Properties predicted by machine learning for materials that may not exist

- YIrZn3 (Pm-3m, #221): ML-r²SCAN plasma frequency 3.62 eV
- AlTeIn2 (R-3m): ML-r²SCAN plasma frequency 6.40 eV
- CrHf2S4 (C2/m, #12): an ML model of the bands' velocities (r²SCAN, with PBEsol's spin-orbit correction) plasma energy in r2SCAN 2.45 eV
- Ba2NbAl2 (P4/mbm, #127): ML-r²SCAN plasma frequency 2.37 eV
- ordered BaPd3Sn0.5Si0.5 (C2/m, #12): ML-r²SCAN plasma frequency 3.03 eV
- Mg2Ga4FePd3Pb2 (Fmmm, #69): ML-r²SCAN plasma frequency 3.67 eV
- HoAu2Si2 (P4/nmm, #129): ML-r²SCAN plasma frequency 4.55 eV
- Fe2DyCr9 (P4/mmm): ML-r²SCAN plasma frequency 1.96 eV
- Ta4SiC2 (Cmcm, #63): ML-r²SCAN plasma frequency 3.20 eV
- Pd3GaTm2 (Cmc21, #36): ML-r²SCAN plasma frequency 3.40 eV
- Al9Pd5PtAu5 (Immm, #71): ML-r²SCAN plasma frequency 6.06 eV
- LaPd11 (I41/amd, #141): ML-r²SCAN plasma frequency 3.26 eV
- Y2ZnPt4Si3 (P-4m2, #115): ML-r²SCAN plasma frequency 4.56 eV
- Hf3TiN5 (Cmc21, #36): ML-r²SCAN plasma frequency 2.63 eV
- LaNi (P63/mmc, #194): ML-r²SCAN plasma frequency 3.59 eV
- Ca5Zn2Ga (I4/mcm): ML-r²SCAN plasma frequency 2.63 eV